Surrogate-model predictions for real and hypothetical materials (not first-principles results)

Calculations on Al16H15ClN2O2S in P21/c, No. 14 with ML-r2SCAN+rVV10 shifted to the HSE06 gap yield a predicted onset–gap separation (E_onset − E_gap) of 0.229 eV.
Calculations on CsTlFe2Br8 in R-3, No. 148 with ML-r2SCAN+rVV10 shifted to the HSE06 gap yield a predicted onset–gap separation (E_onset − E_gap) of 0.036 eV.
With ML-r2SCAN+rVV10 shifted to the HSE06 gap, we obtain for TlNaSnCl6 in P312, No. 149 a predicted onset–gap separation (E_onset − E_gap) of 0.185 eV.
With ML-r2SCAN+U shifted to the HSE06 gap, we obtain for Sr2Nb(BO3)2 in C2/m, No. 12 a predicted onset–gap separation (E_onset − E_gap) of 0.484 eV.
With ML-r2SCAN+rVV10 shifted to the HSE06 gap, we obtain for Rb3La3ZrSe8 in R-3m, No. 166 a predicted onset–gap separation (E_onset − E_gap) of 0.145 eV.
With ML-r2SCAN shifted to the HSE06 gap, we obtain for Bi2Mo2W2O11 in P1, No. 1 a predicted onset–gap separation (E_onset − E_gap) of 0.234 eV.
Calculations on Rb2Fe2Sb2O in C2/m, No. 12 with ML-r2SCAN+rVV10 shifted to the HSE06 gap yield a predicted onset–gap separation (E_onset − E_gap) of 0.149 eV.
Calculations on Bi2BrF5 in Immm with ML-r2SCAN shifted to the HSE06 gap+SOC yield a predicted onset–gap separation (E_onset − E_gap) of 0.189 eV.